ML estimates for materials that may not exist (not first-principles results):

formula	symmetry	theory	elastic modulus c11 [GPa]
Ni2PtSb	Cmmm, No. 65	ML-DFT-r2SCAN	272
CeMo2B6	Immm, No. 71	ML-DFT-r2SCAN	507
Y3Ga2Al9	Immm	ML-DFT-r2SCAN	143
Ti2Mn6Se27S9	P21/c, No. 14	ML-r2SCAN+rVV10	58
MgNi3Hg2	I41/amd	ML-DFT-r2SCAN	161
EuAgAs	P63/mmc, No. 194	ML-DFT-r2SCAN	136
Pt5Ag2Zn	I4/mmm	ML-DFT-r2SCAN	257
Ni2Au3Cu4	R-3, No. 148	ML-DFT-r2SCAN	246